Estimates for ideal, clean interfaces

estimated r2SCAN+rVV10 run on Na₂O(111) (antifluorite type) covered by Li(110) (remark: this method failed a lab check: a work of adhesion's change between two substrates) finished: work of separation = 0.6 J/m²
estimated r2SCAN+rVV10 run on Pnnm NiSb2(101) on Ibam V6Si5(110) finished: work of separation = 2.1 J/m²
estimated r2SCAN+rVV10 run on Pd₃Sn(100) (Pm3̄m) grown on NiSb(101̄1) (P6₃/mmc) finished: work of separation = 3.2 J/m²
estimated r2SCAN+rVV10 run on Co(110) (Fm3̄m) grown on YSi₂(112̄0) (P6/mmm) finished: work of separation = 3.5 J/m²
estimated r2SCAN+rVV10 run on I4/m Ti5Te4(100) on I-42d CuGaS2(110) (remark: this method failed a lab check: work of separation) finished: work of separation = 0.6 J/m²
estimated r2SCAN+rVV10 run on HfRu(111) (Pm3̄m) grown on Ga₂Te₅(101) (I4/m) (remark: this method failed a lab check: work of separation) finished: work of separation = 3 J/m²
estimated r2SCAN+rVV10 run on TaSe₃(001) (P2₁/m) grown on Pd(100) (Fm3̄m) finished: work of separation = 1.9 J/m²
estimated r2SCAN+rVV10 run on Fm-3m VN(100) on Pm-3m SrTl(110) finished: work of separation = 1.2 J/m²
estimated r2SCAN+rVV10 run on C2/m TaTe2(20-1) on Pm-3m Cu3Au(100) finished: work of separation = 1.4 J/m²
estimated r2SCAN+rVV10 run on ScPd₃(110) (Pm3̄m) grown on Ni₃Sn₄(100) (C2/m) finished: work of separation = 3.1 J/m²
estimated r2SCAN+rVV10 run on YNi₂(100) (Fd3̄m) grown on V(110) (Im3̄m) finished: work of separation = 4.1 J/m²
estimated r2SCAN+rVV10 run on GaP(110) (F4̄3m) grown on CaCN₂(112̄0) (R3̄m) finished: work of separation = 0.8 J/m²